Estimates from a network trained on simulations for possibly hypothetical materials.

ML-HSE06 hybrid DFT run on CdCu2SiTe4 (space group I-42m), N at the Te position (N(Te)) (remark: further charges may be stable) finished: E(1-/0) - E_VBM = 0.04 eV
ML-DD-RSH-CAM run on HfZr3O8 (space group P1), Nb on Zr's site (remark: further charges may be stable) finished: E(1-/0) - E_VBM = 4.78 eV
ML-DD-RSH-CAM run on mercury molybdenum telluride (HgMoTe2) (space group P63/mmc), Li at the Hg position (Li(Hg)) (remark: further charges may be stable) finished: E(1-/0) - E_VBM = 0.47 eV
ML-HSE06 hybrid DFT run on KGe3P3 (space group Pmc21), O at the P position (O(P)) (remark: further charges may be stable) finished: E(1-/0) - E_VBM = 1.09 eV
ML-r2SCAN with HSE06 band edges run on Ni2SO10Te2 (space group I4/m), C at the O position (C(O)) (remark: further charges may be stable) finished: E(1-/0) - E_VBM = 2.72 eV
ML-HSE06 hybrid DFT run on Mo2YSbO9 (space group C2/c), As at the O position (As(O)) (remark: further charges may be stable) finished: E(1-/0) - E_VBM = 2.61 eV
ML-HSE06 hybrid DFT run on sodium aluminum selenide (NaAlSe2) (space group R-3m), missing Na atom (v(Na)) (remark: further charges may be stable) finished: E(1-/0) - E_VBM = 0.21 eV
ML-r2SCAN with HSE06 band edges run on cadmium phosphide (CdP4) (space group P41212), C at the P position (C(P)) (remark: further charges may be stable) finished: E(1-/0) - E_VBM = 0.32 eV